Surrogate-model predictions

ML-r2SCAN+rVV10 run on orthorhombic SiSe2(010) on cubic KMgF3(110) finished: work of separation = 0.2 J/m²
ML-r2SCAN+rVV10 run on tetragonal Ba2Nb5O9(001) on tetragonal Pt2Si(100) finished: work of separation = 1.6 J/m²
ML-r2SCAN+rVV10 run on Pbam Ru5Si3(100) on Fm-3m Al(110) finished: work of separation = 4.1 J/m²
ML-r2SCAN+rVV10 run on hexagonal La(0001) on tetragonal Ta2Se(001) finished: work of separation = 1.6 J/m²
ML-r2SCAN+rVV10 run on Fd-3m LuIr2(110) on I-42m Cu2ZnGeS4(110) (remark: this method failed a lab check: work of separation) finished: work of separation = 2.4 J/m²
ML-r2SCAN+rVV10 run on orthorhombic NiB(111) on tetragonal V3B2(110) finished: work of separation = 5.1 J/m²
ML-r2SCAN+rVV10 run on tetragonal TiAl(110) on cubic NbC(100) finished: work of separation = 2.6 J/m²
ML-r2SCAN+rVV10 run on orthorhombic V3B4(001) on tetragonal SmSF(001) (remark: this method failed a lab check: work of separation) finished: work of separation = 2.1 J/m²
ML-r2SCAN+rVV10 run on orthorhombic CrB(010) on tetragonal BaSrTi2O6(110) [perovskite (100)] (remark: this method failed a lab check: work of separation) finished: work of separation = 4.6 J/m²
ML-r2SCAN+rVV10 run on rhombohedral KNdS2(0001) on trigonal Li2CeN2(0001) finished: work of separation = 0.4 J/m²
ML-r2SCAN+rVV10 run on orthorhombic Fe3C(010) on cubic Rb2O(110) (remark: this method failed a lab check: work of separation) finished: work of separation = 1.6 J/m²
ML-r2SCAN+rVV10 run on P63/mmc Os(10-10) on P4/mmm NbRu(101) finished: work of separation = 5.9 J/m²
ML-r2SCAN+rVV10 run on cubic ScPd3(111) on cubic YH2(111) finished: work of separation = 2.3 J/m²
ML-r2SCAN+rVV10 run on rhombohedral Bi(0001) on cubic LaMg3(111) finished: work of separation = 1.5 J/m²
ML-r2SCAN+rVV10 run on cubic GeTe(100) on tetragonal BaHCl(001) finished: work of separation = 0.4 J/m²
ML-r2SCAN+rVV10 run on cubic Co(100) on monoclinic CaGa4O7(110) (remark: this method failed a lab check: work of separation) finished: work of separation = 1.7 J/m²
ML-r2SCAN+rVV10 run on P4/mmm CoPt(001) on P4mm BaTiO3(100) (remark: this method failed a lab check: work of separation) finished: work of separation = 2 J/m²
ML-r2SCAN+rVV10 run on V(110)–C-ended antiperovskite-type Ti3AlC(111) interface (remark: this method has passed no lab check, and failed one on pairs that react) finished: work of separation = 5.5 J/m²
ML-r2SCAN+rVV10 run on Sr(001) on HfO2(111) (baddeleyite structure) (remark: this method failed a lab check: a work of adhesion's change between two substrates) finished: work of separation = 0.9 J/m²
ML-r2SCAN+rVV10 run on tetragonal V5Si3(100) on orthorhombic Ca2Ge(100) (remark: this method failed a lab check: work of separation) finished: work of separation = 2.1 J/m²
ML-r2SCAN+rVV10 run on cubic MgRh2O4(110) on cubic PtAs2(110) finished: work of separation = 2.3 J/m²
ML-r2SCAN+rVV10 run on orthorhombic Co2Si(001) on cubic V3Sn(100) finished: work of separation = 4.5 J/m²
ML-r2SCAN+rVV10 run on tetragonal NbTe4(100) on trigonal SnSe2(0001) (remark: this method failed a lab check: work of separation) finished: work of separation = 0.3 J/m²
ML-r2SCAN+rVV10 run on cubic TaC(100) on orthorhombic CdUO4(010) (remark: this method failed a lab check: work of separation) finished: work of separation = 1.7 J/m²